ML estimates for real and hypothetical materials (not simulated directly).

With ML-r2SCAN, we obtain for Cr₁₂InIr₈Rh₃ [Imma] an estimated band gap of 0.0 eV.

Calculations on RuRhZnSi [P4/nmm] with ML-r2SCAN yield a G-modulus of 104 GPa.

With ML-r2SCANh, we obtain for CdGaBiSe₄ [I4̄] a static k value of 17.

Calculations on MgO (100) with a Ni₃Si (110) overlayer with ML-r2SCAN+rVV10 with HSE06 band edges (remark: this method failed a lab check) yield an n-type SBH of 3.1 eV.

Calculations on Ba3Sr4Ca [Immm] with ML-r2SCAN yield an estimated band gap of 0.0 eV.

Calculations on HfS₂ (0001) on FeS₂ (100) with ML-r2SCAN+rVV10 with HSE06 band edges yield a VBM of HfS₂ relative to FeS₂ of -0.2 eV.

With ML-r2SCAN+rVV10 with HSE06 band edges, we obtain for RuSb₂ (010) on TiS₂ (0001) a VBM of RuSb₂ relative to TiS₂ of -0.3 eV.

Calculations on the (1 0 1̄) facet of FeCr₂S₄ (iron chromium sulfide) [C2/m] with an ML model of the study of adsorption in HSE06 (starting from r2SCAN's structures) yield a ΔE_H* (HSE06) of 0.3 eV.

With ML-r2SCAN, we obtain for Y₃Ta₇Nb₇Ag₇Au₁₂ [Amm2] a plasma frequency ω_p of 2.7 eV.

Calculations on largely disordered AuRu on amorphous Al2O3 with 2 O/nm² between them with ML-r2SCAN (remark: a learned potential made the glass) yield an ideal work of separation with unrelaxed surfaces of 1.5 J/m2.

Calculations on Co₂FeV₃(PO₄)₆ (1 2 0) [P1] with ML-r2SCAN+U yield a valence band maximum below the vacuum level of 6.1 eV.

Calculations on As₂O₃ (arsenic trioxide) [I2₁3] with ML-r2SCAN yield an α_V/3 at room temperature of 24 ppm/K.

With ML-r2SCAN+rVV10, we obtain for monolayer BiOCl on Tl(0001) a work of separation without relaxation of 0.3 J/m2.

With ML-r2SCAN, we obtain for a Re₃B/AlGaN₂ (0001) Schottky contact an interfacial energy γ of 2.8 J/m2.

With ML-r2SCAN, we obtain for La₂HfN₂Se₂ [I4/mmm] (remark: without LO-TO splitting) a highest-frequency Γ mode without LO–TO splitting of 545 cm^-1.

With ML-r2SCAN on a learned potential's paths, we obtain for Sb migration by the vacancy mechanism in AlSb [F-43m] (charge: -3, path: the easiest) an E_mig of 2.0 eV.

With ML-r2SCAN+rVV10, we obtain for I4/mcm Mo5Si3(110) on P63/mmc MoS2(0001) (remark: this method failed a lab check) a work of separation (WoS) of 1.3 J/m2.

With ML-r2SCAN+rVV10, we obtain for (ZrO₂)₀.₉₃(ZnO)₀.₀₇ glass (remark: a learned potential made the glass) a mass density of 5.5 g/cm³.

With ML-r2SCAN, we obtain for (Al₂O₃)₀.₅₇(La₂O₃)₀.₃₅(Bi₂O₃)₀.₀₈ glass (remark: a learned potential made the glass) an ε(0) of 16.

Calculations on a V_{Te} center in MoTe₂ (molybdenum ditelluride) [P6₃/mmc] with ML-r2SCAN+rVV10 with HSE06 band edges (remark: further charges may be stable) yield an ε(0/−1) − E_v of 0.8 eV.

With ML-r2SCAN+rVV10, we obtain for a dilute Sc solute in Sb (antimony) [R3̄m] an E_sol relative to the pure solute element of -0.7 eV.

Calculations on C₈H₅ClN₂O [P2₁/c] with ML-r2SCAN yield an optical dielectric constant calculated with r2SCAN of 3.2.

With ML-HSE06, we obtain for CuZnAuGeSe₄ [I4̄] an estimated band gap of 0.6 eV.

With ML-r2SCAN+rVV10, we obtain for SrSe₃ [P4̄2₁m] (remark: without LO-TO splitting) a highest-frequency Γ mode without LO–TO splitting of 252 cm^-1.